Surrogate-model predictions for real and hypothetical materials:

Calculations on F-43m ZnS(110) on Pm-3m K3OI(110) with ML-r2SCAN+rVV10 with HSE06 band edges yield a valence band discontinuity ΔEv (positive if higher in ZnS) of -2.94 eV.

Calculations on P63/m Sr3GaN3(0001) on P21/c LaVO4(010) with ML-r2SCAN+rVV10 with HSE06 band edges yield a valence band discontinuity ΔEv (positive if higher in Sr3GaN3) of 3.20 eV.